# Predictions of a model fitted to DFT

Q: What does ML-r²SCAN give for Be3Zn2Ga3Fe30Sb2 (Cmce)?
A: The Young modulus is 138 GPa.

Task: estimate the ML-r²SCAN result for InAu6Bi2 (Immm).
Answer: Im ε$_{inter}$ at ħω = 0.75 eV 70

Task: estimate the ML-r²SCAN result for monoclinic LaMg$_{2}$InGe (Cm, #8).
Answer: lowest plasmon energy ħω_pl 12.4 eV

Q: What does ML-r²SCAN give for tetragonal Ba$_{2}$Ni$_{4}$P$_{3}$Sn (P-4m2, #115)?
A: The Im ε$_{inter}$ at ħω = 1.25 eV is 15.9.

Q: What does ML-r²SCAN+rVV10 give for orthorhombic Y$_{6}$ZnSe$_{3}$S$_{2}$ (I2$_{1}$2$_{1}$2$_{1}$, #24)?
A: The ρ × λ (best axis) is 24.7 ×10⁻¹⁶ Ω m².

Q: What does ML-r²SCAN shifted to the HSE06 gap give for rhombohedral LaAg$_{8}$Al$_{7}$O$_{16}$ (R-3m, #166)?
A: The optical absorption edge at 1 μm⁻¹ (direct transitions only) is 3.65 eV.

Q: What does ML-r²SCAN with HSE06 band edges give for Li on Ca's site in Ca2SiS4 (Pnma) (remark: further charges may be stable)?
A: The (1-/0) charge transition level below the CBM is 3.31 eV.

Q: What does ML-r²SCAN give for Sc4MnRhCu2 (R-3m)?
A: The reflectance R(λ$_{dip}$) is 33.8 %.

Q: What does ML-r²SCAN give for monoclinic Na$_{2}$ThMo$_{3}$O$_{12}$ (C2/c, #15)?
A: The second-order elastic constant C$_{33}$ is 102 GPa.

Task: estimate the ML-r²SCAN+rVV10 result for tetragonal Pd$_{12}$Ag$_{6}$Zn$_{14}$Cd$_{15}$S$_{10}$ (P-4m2, #115).
Answer: cell volume per atom 17.6 Å³ per atom

Q: What does ML-r²SCAN give for tetragonal TiAg$_{4}$Ni$_{4}$ (I4/mmm, #139)?
A: The plasmonic FOM (−Re ε/Im ε) at 633 nm is 0.28.

Q: What does ML-r²SCAN give for hexagonal Ni$_{3}$Pt (P6$_{3}$/mmc, #194)?
A: The ε$_{1}$ at 633 nm is -15.5.